Ba<sub>2</sub>Au<sub>4</sub>ZnGe<sub>3</sub> (#115), (100)-oriented surface
functional: ML-GGA-PBEsol
surface formation energy: 0.80 J m-2

Sr<sub>2</sub>Pd (#166)
functional: ML-r²SCAN
remark: without LO-TO splitting
highest Γ-point phonon frequency: 130 cm^-1

Ir(111) bonded to rutile-structured ZnF<sub>2</sub>(100)
functional: ML-r2SCAN+rVV10 with HSE06 band edges
electron Schottky barrier: 2.29 eV

Li<sub>3</sub>NbCd<sub>3</sub>Hg<sub>2</sub>Se<sub>9</sub> (#15)
functional: ML-r²SCAN
optical dielectric constant calculated with r2SCAN: 6.87

ScPt<sub>2</sub>ZnSi (#129)
functional: ML-r²SCAN
G-modulus: 32.8 GPa

NaMnBr<sub>3</sub> (#62), (121)-oriented surface
functional: ML-r²SCAN
surface formation energy: 0.24 J m-2

Cd12Te24NO (P2)
functional: ML-r²SCAN
predicted E<sub>g</sub>: 0.00 eV

SrCaSi (Pnma), As on Si's site
functional: ML-r2SCAN with HSE06 band edges
remark: further charges may be stable
(+1/0) level relative to the valence band maximum: 0.86 eV

AlN(10-10) with a TiOs overlayer
functional: ML-r2SCAN with HSE06 band edges
remark: this method failed a lab check
electron Schottky barrier: 2.47 eV

CaH<sub>2</sub>P<sub>2</sub>O<sub>7</sub> (calcium acid pyrophosphate) (#15), substitutional Nd impurity at the Ca site (Nd<sub>Ca</sub>)
functional: ML-DD-RSH-CAM
remark: further charges may be stable; 4f levels left out
(0/−1) level relative to the valence band maximum: 8.54 eV

I41/amd HfSiO4(101) on P-4m2 AlInAs2(001) [zincblende (100)]
functional: ML-r2SCAN+rVV10 with HSE06 band edges
valence band offset (film relative to the substrate): -3.29 eV

Mg<sub>4</sub>P<sub>6</sub>ON<sub>12</sub> (#217), (110)-oriented surface, from the bulk band edges
functional: ML-r²SCAN
E<sub>vac</sub> − E<sub>VBM</sub>: 6.90 eV